Estimated by a model fitted to DFT

Pm-3m LaB6(111) on P-31c Ti3O(0001)
functional: ML-r²SCAN+rVV10
W_sep: 3.32 J/m2

Pm-3m ThTe(110) on I-42d CaGeN2(110)
functional: ML-r²SCAN+rVV10
remark: this method failed a lab check: work of separation
W_sep: 2.05 J/m2

Mo2B(211)/BiOBr(001) interface
functional: ML-r²SCAN+rVV10
remark: this method failed a lab check: work of separation
W_sep: 0.66 J/m2

ErMg(110)/Cu3VSe4(110) interface
functional: ML-r²SCAN+rVV10
remark: this method failed a lab check: work of separation
W_sep: 2.15 J/m2

Ta2N(10-10)/CaF2(110) interface
functional: ML-r²SCAN+rVV10
remark: this method failed a lab check: work of separation
W_sep: 1.2 J/m2

Pmmn Cu3Sn(021) on P21212 Pd7Se4(110)
functional: ML-r²SCAN+rVV10
W_sep: 2.16 J/m2

NbIr3(100)/MgBr2(0001) interface
functional: ML-r²SCAN+rVV10
remark: this method failed a lab check: work of separation
W_sep: 0.33 J/m2

Cd(0001)/ScB2(10−11) interface
functional: ML-r²SCAN+rVV10
remark: this method has passed no lab check, and failed one on pairs that react
W_sep: 1.56 J/m2

Sr(0001)/RbLaS2(10-11) interface
functional: ML-r²SCAN+rVV10
remark: this method failed a lab check: work of separation
W_sep: 0.52 J/m2

AlNbO4(20-1)/MgSe(100) interface
functional: ML-r²SCAN+rVV10
W_sep: 0.75 J/m2

K2O(110)/ZnO(0001)A interface
functional: ML-r²SCAN+rVV10
W_sep: 1.5 J/m2

Au(001) on B-ended VB2(0001) (aluminium diboride structure)
functional: ML-r²SCAN+rVV10
remark: this method has passed no lab check, and failed one on pairs that react
W_sep: 2.58 J/m2

Fm-3m PaAs(100) on F-43m BN(100)
functional: ML-r²SCAN+rVV10
remark: this method failed a lab check: work of separation
W_sep: 2.34 J/m2

LaYO3(001)/rhombohedral GeTe(11-20) interface
functional: ML-r²SCAN+rVV10
W_sep: 1.17 J/m2

Nb(110)/GaP(110) interface
functional: ML-r²SCAN+rVV10
remark: this method failed a lab check: work of separation
W_sep: 3 J/m2

Pd4Se(100)/MgB7(001) interface
functional: ML-r²SCAN+rVV10
remark: this method failed a lab check: work of separation
W_sep: 3.92 J/m2